# Approximate values from a learned model for real and hypothetical materials (not calculations)

compound  theory  remark  work of separation with slabs frozen at the interface geometry [J/m²]
HfO2 covered by AlHf, interfacial oxygen 7 nm⁻²  ML-r²SCAN  a learned potential made the glass  3.07
ZrO2 covered by Ta3Cd  ML-r²SCAN  a learned potential made the glass  1.80
Ti3Ga on amorphous HfO2  ML-r²SCAN  a learned potential made the glass  3.42
ZrO2 covered by Ru3Mg, interfacial oxygen 4.5 nm⁻²  ML-r²SCAN  a learned potential made the glass  3.57
Al2O3 covered by largely disordered Sc3W, interfacial oxygen 2 nm⁻²  ML-r²SCAN  a learned potential made the glass  4.29
ZrO2 covered by NbBa  ML-r²SCAN  a learned potential made the glass  2.65
Al2O3 covered by crystalline HfZr  ML-r²SCAN  a learned potential made the glass  4.02
HfO2 covered by Be3Mg  ML-r²SCAN  a learned potential made the glass  2.65
HfSiO4 covered by Ga3Ru  ML-r²SCAN  a learned potential made the glass  0.47
AlSi on amorphous Al2O3 with 4.5 O/nm² between them  ML-r²SCAN  a learned potential made the glass  2.62
Al2O3 covered by Fe3Si  ML-r²SCAN  a learned potential made the glass  1.41
SiO2 covered by RuTa  ML-r²SCAN  a learned potential made the glass  1.72
Al2O3 covered by largely disordered CrMg  ML-r²SCAN  a learned potential made the glass  2.57
Lu3Ta on amorphous HfSiO4  ML-r²SCAN  a learned potential made the glass  3.29
Al2O3 covered by Re3Os  ML-r²SCAN  a learned potential made the glass  2.07
Al2O3 covered by crystalline MoOs, interfacial oxygen 4.5 nm⁻²  ML-r²SCAN  a learned potential made the glass  2.01
crystalline Lu3YC4 on amorphous SiO2  ML-r²SCAN  a learned potential made the glass  2.68
ZrO2 covered by V3Ba  ML-r²SCAN  a learned potential made the glass  2.59
HfSiO4 covered by PbRe  ML-r²SCAN  a learned potential made the glass  0.18
SiO2 covered by CoRu  ML-r²SCAN  a learned potential made the glass  0.84
ZnCd on amorphous HfO2  ML-r²SCAN  a learned potential made the glass  0.63
ZrO2 covered by AlLa  ML-r²SCAN  a learned potential made the glass  3.11
crystalline Hf3TaN4 on amorphous Al2O3  ML-r²SCAN  a learned potential made the glass  0.98
HfO2 covered by MgNi, interfacial oxygen 2 nm⁻²  ML-r²SCAN  a learned potential made the glass  3.02
crystalline TiPt on amorphous HfO2  ML-r²SCAN  a learned potential made the glass  3.77
Al2O3 covered by crystalline Hf3NbC4, interfacial oxygen 7 nm⁻²  ML-r²SCAN  a learned potential made the glass  1.87
Al2O3 covered by Al3Nb  ML-r²SCAN  a learned potential made the glass  1.51
ZrO2 covered by crystalline Ti3Mo  ML-r²SCAN  a learned potential made the glass  4.48
ZnTi on amorphous HfO2  ML-r²SCAN  a learned potential made the glass  2.71
HfSiO4 covered by crystalline Hf3Nb  ML-r²SCAN  a learned potential made the glass  3.16
ZrO2 covered by crystalline Mo3WC4, interfacial oxygen 2 nm⁻²  ML-r²SCAN  a learned potential made the glass  2.84
Zr3Ru on amorphous HfSiO4 with 2 O/nm² between them  ML-r²SCAN  a learned potential made the glass  2.58